crystal  theory  remark  result
GaAs0.5Sb0.5/Zn0.25Cd0.3125Mg0.4375S0.5Se0.5 on InAs(110)  ML-HSE06 + spin-orbit coupling  this method failed a lab check  VBO (GaAs₀.₅Sb₀.₅ − Zn₀.₂₅Cd₀.₃₁₂₅Mg₀.₄₃₇₅S₀.₅Se₀.₅) 1.8 eV
In₀.₄₃₇₅Ga₀.₅₆₂₅P₀.₁₈₇₅Sb₀.₈₁₂₅/Al₀.₃₁₂₅Ga₀.₆₈₇₅As₀.₀₆₂₅Sb₀.₉₃₇₅ interface, strained to InAs (001)  ML-HSE06 + spin-orbit coupling  this method failed a lab check  VBO (In₀.₄₃₇₅Ga₀.₅₆₂₅P₀.₁₈₇₅Sb₀.₈₁₂₅ − Al₀.₃₁₂₅Ga₀.₆₈₇₅As₀.₀₆₂₅Sb₀.₉₃₇₅) 0.1 eV